Machine-learning estimates, not calculations

Q: What does ML-predicted HSE06 give for the Mo_Ga substitutional defect in the first coordination shell of F substituting for O in β-Ga2O3?
A: The equilibrium binding energy at the conduction band's bottom is 0.07 eV.

Q: What does estimated HSE06 give for substitutional Cd on the In site and the Hf_In substitutional defect on neighbouring sites in bixbyite In2O3 (Ia-3)?
A: The energy gain upon Cd_In(-1) + Hf_In(+1) → Cd_In–Hf_In(0) is 0.52 eV.

Q: What does ML-estimated HSE06 give for the Ag_Hf-Se_O complex in monoclinic HfO2?
A: The charge-neutral pair binding energy is 3.83 eV.

Task: estimate the estimated HSE06 result for a complex of Ca on the Cd site and interstitial Ni in cubic CdTe.
Answer: association energy for Ca_Cd(0) + Ni_i(+2) → Ca_Cd–Ni_i(+2) 0.12 eV

Q: What does estimated HSE06 give for As on N's site next to B on Si's site in β-Si3N4 (P63/m)?
A: The energy gain upon As_N(+1) + B_Si(0) → As_N–B_Si(+1) is 2.83 eV.

Q: What does ML-estimated HSE06 give for substitutional Hf on the Ga site immediately neighbouring the Fe-on-Ga substitution in wurtzite GaN?
A: The binding energy of the pair in charge state 0 is 0.7 eV.

Task: estimate the ML-estimated HSE06 result for As replacing an O atom paired with a Cl_i interstitial in B4 ZnO.
Answer: binding energy for all-neutral constituents 1.93 eV

Task: estimate the ML-HSE06 result for the Sn-on-Al substitution in the first coordination shell of substitutional Sn on the Al site in corundum (Al2O3).
Answer: pair binding energy for a Fermi level at mid-gap -0.47 eV

Task: estimate the estimated HSE06 result for W in place of one Al atom next to an extra, interstitial K atom in cubic AlAs.
Answer: binding energy (positive if they attract) (W_Al(0) + K_i(+1) → W_Al–K_i(+1)) 0.29 eV

Task: estimate the ML-estimated HSE06 result for the F_S-P_Mo pair in molybdenite (MoS2) (P63/mmc).
Answer: equilibrium binding energy at mid-gap 0.94 eV

Task: estimate the surrogate DFT-HSE06 result for the complex formed by interstitial vanadium and interstitial O in germanium-I.
Answer: pair binding energy for (O<sub>i</sub>–vanadium<sub>i</sub>)<sup>+2</sup> from O<sub>i</sub><sup>0</sup> + vanadium<sub>i</sub><sup>+2</sup> (positive = bound) 0.51 eV

Q: What does ML-estimated HSE06 give for Ga occupying one Cu site adjacent to Mn substituting for Cu in cuprite Cu2O?
A: The binding energy of the neutral pair is 0.2 eV.

Task: estimate the surrogate HSE06 result for vanadium (V, which isn't a vacancy) on Si's site next to interstitial F in diamond cubic Si (Fd-3m).
Answer: binding energy E_b (vanadium_Si^1+ + F_i^1+ ⇌ (vanadium_Si-F_i)^2+, isolated defects minus complex) 0.31 eV

Q: What does estimated HSE06 give for a single Be interstitial as a nearest neighbour of the Si_Zr substitutional defect in monoclinic ZrO2?
A: The binding energy when E_F lies at mid-gap is 1.1 eV.

Task: estimate the ML-HSE06 result for a nearest-neighbor pair of a H_i interstitial and substitutional iodine on the oxygen sublattice in α-quartz SiO2.
Answer: stabilization energy of the pair in I_O(+1) + H_i(+1) → I_O–H_i(+2) -0.67 eV

Q: What does surrogate HSE06 give for interstitial F as a nearest neighbour of the Pt_C substitutional defect in diamond?
A: The binding energy (positive if they attract) (Pt_C(-1) + F_i(-1) → Pt_C–F_i(-2)) is 0.17 eV.

Q: What does ML-HSE06 give for the Hf_Ti-S_O complex in rutile TiO2?
A: The binding energy of the neutral pair is -0.2 eV.

Task: estimate the ML-HSE06 result for the Sn_O-Fe_i pair in rutile SnO2 (P42/mnm).
Answer: pair binding energy at total charge +4 -0.38 eV

Task: estimate the ML-predicted HSE06 result for the W_Ga-Li_i pair in In0.5Ga0.5As, with In and Ga in alternate (001) planes (the real alloy is mostly random).
Answer: binding energy of the neutral pair -0.13 eV

Q: What does ML-predicted HSE06 give for an interstitial iron atom complexed with an interstitial vanadium atom in hexagonal lanthanum oxide?
A: The complex binding energy for Fe_i[0] + vanadium_i[1-] → (Fe_i–vanadium_i)[1-] (positive if bound) is 0.68 eV.

Q: What does ML-predicted HSE06 give for Ag substituting for Si and As at a site normally held by Si side by side in HfSiO4 (I41/amd)?
A: The binding energy of the neutral pair is 4.44 eV.

Task: estimate the estimated HSE06 result for an Al_Ti substitution next to Se replacing an O atom in antiferrodistortive SrTiO3.
Answer: defect-pair binding energy for Al_Ti(0) + Se_O(+6) → Al_Ti–Se_O(+6) 1.2 eV

Task: estimate the ML-estimated HSE06 result for the C_Se-Ge_W pair in bulk 2H-WSe2.
Answer: neutral binding energy 0.19 eV

Task: estimate the surrogate HSE06 result for manganese at a gallium site next to a lithium atom at an interstitial site in zinc-blende GaAs (F-43m).
Answer: binding energy (positive if they attract) (Mn_Ga(-1) + Li_i(+1) → Mn_Ga–Li_i(0)) 0.45 eV